# Predictions of a model fitted to DFT for known or invented materials

ML-r²SCAN+rVV10 run on Pnma CaZrO3 (001) deposited on P-4m2 Ga2AsP (100) [zincblende (110)] (remark: this method failed a lab check) finished: work of separation = 1.46 J/m²
ML-DFT (PBEsol) run on Sr6Ca9Fe8Mo12 intermetallic (I4/mmm) finished: shear modulus = 19.2 GPa